| Compound | Symmetry | Case | Functional | Remark | Result |
|---|---|---|---|---|---|
| a-Zr–Ir–Cu–Ta (35 at.% Zr, 30 at.% Ir, 19 at.% Cu and 16 at.% Ta) | - | - | ML-r2SCAN meta-GGA | a learned potential made the glass | formation energy -0.41 eV/atom |
| GeIn4Cu2Si | P4/mmm | - | ML-r2SCAN meta-GGA | - | E_form 0.11 eV/atom |
| monolayer SnSe2 on Pb(110) | - | - | ML-r2SCAN+rVV10 | - | unrelaxed work of separation W_sep 0.70 J m⁻² |
| SrY2O4 (strontium yttrate) | Fd-3m | F in an interstitial position, in the growth environment that most promotes this defect | ML-r2SCAN with HSE06 band edges | further charges may be stable | defect formation energy at mid-gap 0.57 eV |
| K3VO4 (tripotassium orthovanadate) | I-42m | - | ML-HSE06 hybrid DFT | - | high-frequency dielectric constant 2.43 |
| Na4GeO4 (sodium orthogermanate) | P-1 | Cl substituting for O | ML-HSE06 hybrid DFT | further charges may be stable | (+1/0) charge transition level above the VBM 3.79 eV |
| Ca2Pt3Ga4Ge | P-4m2 | - | ML-r2SCAN meta-GGA | - | ω_p 4.80 eV |
| Au2Al3 | P-1 | - | ML-r2SCAN meta-GGA | - | E_form -0.34 eV/atom |
| SrAg2GeSe4 | I222 | - | ML-HSE06 hybrid DFT | - | high-frequency dielectric constant 6.83 |
| cubic BaF2(111) covered by tetragonal AgAlSe2(101) | - | - | ML-r2SCAN+rVV10 with HSE06 band edges | - | barrier height for holes going from the film to the substrate 4.10 eV |
| MnSi4P4 | P1 | - | ML-r2SCAN meta-GGA | - | isotope-pure κ_ph at T = 300 K, averaged over directions (BTE, r2SCAN) 33 W/(m·K) |
| glassy BiZrTaOx (Bi:Zr:Ta = 53:40:7) | - | - | ML-r2SCAN with HSE06's shift | a learned potential made the glass; this method failed a lab check | predicted Tauc-plot optical bandgap 3.59 eV |